Estimated by a model fitted to DFT

When the Pm3̄m ScPd₃(110)/P6₃/mmc Ti₃AlC₂(0001) interface is calculated with ML-predicted r2SCAN+rVV10, the work of separation is 4.35 J/m². When Sr(111) on B-ended ReB2(0001) (rhenium diboride structure) is calculated with ML-predicted r2SCAN+rVV10 (remark: this method has passed no lab check, and failed one on pairs that react), the work of separation is 2.35 J/m². When the Fm3̄m Co₂MnGe(110)/Pm3̄m NbO(100) interface is calculated with ML-predicted r2SCAN+rVV10, the work of separation is 4.14 J/m². We ran ML-predicted r2SCAN+rVV10 on the Pm3̄n Mo₃Si(111)/R3̄m SrNiF₆(112̄0) interface (remark: this method failed a lab check: work of separation) and found that its work of separation is 3.79 J/m². We ran ML-predicted r2SCAN+rVV10 on the Pmn2₁ WTe₂(001)/Pnma TcP₃(100) interface (remark: this method failed a lab check: work of separation) and found that its work of separation is 0.39 J/m². We ran ML-predicted r2SCAN+rVV10 on the P6̄m2 NbN(101̄1)/I4̄2d AgGaTe₂(101) interface (remark: this method failed a lab check: work of separation) and found that its work of separation is 2.02 J/m². When Pm-3m TiRu(111) on Fd-3m C(111) is calculated with ML-predicted r2SCAN+rVV10 (remark: this method failed a lab check: work of separation), the work of separation is 6.15 J/m². When the P6₃/mmc PtSn(101̄1)/I4₁md TaP(001) interface is calculated with ML-predicted r2SCAN+rVV10, the work of separation is 3.89 J/m². When the Al₃Sc(111)/Sb₂O₃(100) interface is calculated with ML-predicted r2SCAN+rVV10 (remark: this method failed a lab check: a work of adhesion's change between two substrates), the work of separation is 0.48 J/m². We ran ML-predicted r2SCAN+rVV10 on the I4/mcm TiSb₂(112)/P6₃/mmc C(0001) interface and found that its work of separation is 0.39 J/m². We ran ML-predicted r2SCAN+rVV10 on the Cmcm Y₃Ge₄(001)/Fm3̄m PtIn₂(111) interface and found that its work of separation is 1.69 J/m². We ran ML-predicted r2SCAN+rVV10 on the P3̄m1 Ta₂C(011̄1)/Pm3̄m CsAu(110) interface (remark: this method failed a lab check: work of separation) and found that its work of separation is 1.31 J/m².